Predictions of a model fitted to DFT (not simulated directly).

[ML-r²SCAN+rVV10] NiSb2(110) deposited on SmRh(100), lattice match 3 (remark: this method failed a lab check): work of separation = 3.12 J/m²
[ML-r2SCAN meta-GGA] Au3Cu/BAs(001) interface: interface energy = 0.66 J/m²
[ML-r²SCAN+rVV10 with HSE06 band edges] ZnMoTeO6 (P2_12_12, orthorhombic), substitutional nitrogen impurity at the oxygen site (NO) (remark: further charges may be stable): transition level above valence band (+1/0) = 1.21 eV
[an ML model of a dielectric-dependent hybrid + SOC] BaTi0.25Hf0.75O3/PbTi0.75Hf0.25O3 on La0.5Bi0.5Al0.5Sc0.5O3(001) (remark: this method failed a lab check): electron barrier from the first layer into the second = -0.77 eV
[ML-r2SCAN meta-GGA] La3FeSn (Pm-3m, cubic), neutral tin-site vacancy (VSn), Sn-rich chemical potentials: formation energy = 3.24 eV
[ML-r²SCAN+U] (010) BaNi2(PO4)2 surface (P-1, triclinic), from the bulk band edges: ionization energy = 6.62 eV
[ML-r2SCAN meta-GGA] Hf5Sn3 (I4/mcm), (111) surface: surface energy = 1.59 J/m²
[ML-r2SCAN meta-GGA] GeO2 (P3_121, trigonal), substitutional aluminum impurity at the germanium site (AlGe) (remark: further charges may be stable): transition level above valence band (0/-1) = 2.04 eV
[ML-r²SCAN+U] CdFeCr4O8 (Cm, monoclinic): hole mass = 15.2 m_e
[ML-r²SCAN+rVV10] MgF2(101) deposited on NbBO4(110), lattice match 2 (remark: this method failed a lab check): work of separation = 1.61 J/m²
[ML-r2SCAN meta-GGA] V2W10N13 (P4/mbm, tetragonal), neutral tungsten-site vacancy (v_{W}), W-rich chemical potentials: formation energy = 1.37 eV
[ML-r²SCAN+rVV10] amorphous ZrTaTiOx (Zr:Ta:Ti = 60:22:18) (remark: a learned potential made the glass): Young's modulus = 126 GPa
[ML-r²SCAN+U] Sr6Co2RuO12 (C2/m, monoclinic), neutral ruthenium-site vacancy (VRu), Ru-rich chemical potentials: formation energy = 7.63 eV
[ML-r²SCAN+rVV10] LiAl2(OH)6Cl (P63/mcm): electron effective mass = 0.51 electron masses
[ML-r2SCAN meta-GGA] (20-1) BaBi2Sb2S8 surface (Cm, monoclinic): ionization energy = 5.40 eV
[ML-r²SCAN+rVV10] amorphous Ta–Te–S (4 at.% Ta, 56 at.% Te and 40 at.% S) (remark: a learned potential made the glass): Young's modulus = 18.5 GPa